Estimates for ideal, clean interfaces

spinel Mg₂GeO₄ (111) grown on tetragonal BaCu₂O₂ (100) was studied in ML-estimated r²SCAN+rVV10, where its work of separation W_sep equals 1.97 J m⁻².
the Hf (0001)–SrSnO₃ (001) (orthorhombic perovskite type) interface was studied in ML-estimated r²SCAN+rVV10 (remark: this method failed a lab check: a work of adhesion's change between two substrates), where its work of separation W_sep equals 4.68 J m⁻².
Within ML-estimated r²SCAN+rVV10, hexagonal PbI₂ (0001) grown on cubic Rb₂Te (111) is found to have a work of separation W_sep of 0.16 J m⁻².
Within ML-estimated r²SCAN+rVV10, Fm-3m Cu(100) on C2/c Cu6Sn5(100) is found to have a work of separation W_sep of 2.53 J m⁻².
cubic LaPd₃ (100) grown on monoclinic Ba₂Bi₂O₅ (011) was studied in ML-estimated r²SCAN+rVV10 (remark: this method failed a lab check: work of separation), where its work of separation W_sep equals 1.3 J m⁻².
tetragonal Zr₅Te₄ (110) grown on tetragonal BiOF (001) was studied in ML-estimated r²SCAN+rVV10 (remark: this method failed a lab check: work of separation), where its work of separation W_sep equals 0.81 J m⁻².
cubic NbC (100) grown on fcc Cu (111) was studied in ML-estimated r²SCAN+rVV10, where its work of separation W_sep equals 2.31 J m⁻².
Within ML-estimated r²SCAN+rVV10, Im-3m W(110) on P6/mmm TaB2(10-12) is found to have a work of separation W_sep of 4.39 J m⁻².
I-42d CuGaTe2(110) on R-3m Bi2Se3(0001) was studied in ML-estimated r²SCAN+rVV10, where its work of separation W_sep equals 0.2 J m⁻².
cubic Fe (100) grown on PbFCl-type NdSF (001) was studied in ML-estimated r²SCAN+rVV10 (remark: this method failed a lab check: work of separation), where its work of separation W_sep equals 1.92 J m⁻².
P4/mmm PdHg(101) on Im-3m Nb(100) was studied in ML-estimated r²SCAN+rVV10, where its work of separation W_sep equals 3.17 J m⁻².
Within ML-estimated r²SCAN+rVV10, tetragonal FePt (001) grown on tetragonal Pd₄Se (100) is found to have a work of separation W_sep of 4.17 J m⁻².